At the ML-DFT (r2SCAN) level, a (111)-oriented surface of BiYbO3 in C2/c (from the bulk band edges) shows a valence band maximum below the vacuum level of 5.06 eV. According to ML-r²SCAN+U, a (0001)-oriented surface of WVF6 in R-3 (from the bulk band edges) has a valence band maximum below the vacuum level of 5.68 eV. According to ML-hybrid DFT (HSE06), a (100)-oriented surface of Ga2ThO5 in Cmcm (from the bulk band edges) has a valence band maximum below the vacuum level of 6.93 eV. At the ML-hybrid DFT (HSE06) level, a (110)-oriented surface of Cs2SiO2(OH)2 in Pna2_1 (from the bulk band edges) shows a valence band maximum below the vacuum level of 5.26 eV. According to ML-hybrid DFT (HSE06), a (011)-oriented surface of RaGe2O5 in P-1 (from the bulk band edges) has a valence band maximum below the vacuum level of 6.93 eV. At the ML-DFT (r2SCAN) level, the (12-1) surface of AlMo(PO4)3 in P21/c (from the bulk band edges) shows a valence band maximum below the vacuum level of 9.10 eV. According to ML-hybrid DFT (HSE06), a (20-1)-oriented surface of BaSr2V6Te6S12 in C2/m (from the bulk band edges) has a valence band maximum below the vacuum level of 5.81 eV. At the ML-DFT (r2SCAN) level, a (110)-oriented surface of antiperovskite trisodium oxybromide (from the bulk band edges) shows a valence band maximum below the vacuum level of 2.99 eV. According to ML-hybrid DFT (HSE06), the (110) surface of Cs2PtBi2 in Cmcm (from the bulk band edges) has a valence band maximum below the vacuum level of 2.70 eV. According to ML-DFT (r2SCAN), a (311)-oriented surface of CaMg2H3Cl3 in C2 (from the bulk band edges) has a valence band maximum below the vacuum level of 6.59 eV. According to ML-DFT (r2SCAN), a (001)-oriented surface of CaHf(AsO4)2 in I-4m2 (from the bulk band edges) has a valence band maximum below the vacuum level of 7.81 eV. According to ML-hybrid DFT (HSE06), a (100)-oriented surface of Se2S5 in Fdd2 (from the bulk band edges) has a valence band maximum below the vacuum level of 6.47 eV. At the ML-DFT (r2SCAN) level, a (001)-oriented surface of BaY2MgO5 in Pnma (from the bulk band edges) shows a valence band maximum below the vacuum level of 4.55 eV. According to ML-hybrid DFT (HSE06), a (110)-oriented surface of gallium tantalate in I4_1md (from the bulk band edges) has a valence band maximum below the vacuum level of 8.79 eV. According to ML-hybrid DFT (HSE06), a (210)-oriented surface of magnesium fluoride in Pnma (from the bulk band edges) has a valence band maximum below the vacuum level of 10.85 eV. At the ML-hybrid DFT (HSE06) level, a (001)-oriented surface of CuV2F12 in C2 (from the bulk band edges) shows a valence band maximum below the vacuum level of 10.96 eV. At the ML-r²SCAN+rVV10 level, a (100)-oriented surface of KHf2SbS6 in C2/m (from the bulk band edges) shows a valence band maximum below the vacuum level of 4.06 eV. At the ML-hybrid DFT (HSE06) level, a (10-1)-oriented surface of As4MgO8 in P-1 (from the bulk band edges) shows a valence band maximum below the vacuum level of 6.76 eV. According to ML-DFT (r2SCAN), a (30-32)-oriented surface of Tl2MoO6 in P321 (from the bulk band edges) has a valence band maximum below the vacuum level of 7.46 eV. At the ML-DFT (r2SCAN) level, the (100) surface of Mg3B2N4 in I213 (from the bulk band edges) shows a valence band maximum below the vacuum level of 4.84 eV. According to ML-r²SCAN+rVV10, a (01-1)-oriented surface of SiAs4Se8 in P-1 (from the bulk band edges) has a valence band maximum below the vacuum level of 5.44 eV. At the ML-hybrid DFT (HSE06) level, the (001) surface of LaAgW2O8 in C2/m (from the bulk band edges) shows a valence band maximum below the vacuum level of 6.82 eV. At the ML-DFT (r2SCAN) level, a (001)-oriented surface of ordered Ga0.5In0.5P in I-42d (from the bulk band edges) shows a valence band maximum below the vacuum level of 5.09 eV. According to ML-DFT (r2SCAN), a (10-1)-oriented surface of LaAsP4 in P2_1/m (from the bulk band edges) has a valence band maximum below the vacuum level of 4.78 eV. According to ML-r²SCAN+rVV10, a (001)-oriented surface of CuPS3 in C2/m (from the bulk band edges) has a valence band maximum below the vacuum level of 5.62 eV. At the ML-hybrid DFT (HSE06) level, a (001)-oriented surface of cadmium iodate in P2_12_12_1 (from the bulk band edges) shows a valence band maximum below the vacuum level of 8.09 eV. At the ML-hybrid DFT (HSE06) level, a (001)-oriented surface of C2H5N4O3PZn in C2/c (from the bulk band edges) shows a valence band maximum below the vacuum level of 7.91 eV. According to ML-hybrid DFT (HSE06), a (100)-oriented surface of Sr3In2(PO4)4 in P2_1/c (from the bulk band edges) has a valence band maximum below the vacuum level of 7.89 eV. According to ML-DFT (r2SCAN), a (010)-oriented surface of CsTlRuF6 in Imm2 (from the bulk band edges) has a valence band maximum below the vacuum level of 5.30 eV. According to ML-DFT (r2SCAN), a (11-20)-oriented surface of BaHfV2O8 in R3 (from the bulk band edges) has a valence band maximum below the vacuum level of 8.35 eV. At the ML-hybrid DFT (HSE06) level, a (0001)-oriented surface of K2Sn(NH2)6 in R-3 (from the bulk band edges) shows a valence band maximum below the vacuum level of 4.98 eV. At the ML-r²SCAN+U level, a (100)-oriented surface of anapaite (Ca2Fe(PO4)2·4H2O) (from the bulk band edges) shows a valence band maximum below the vacuum level of 5.28 eV.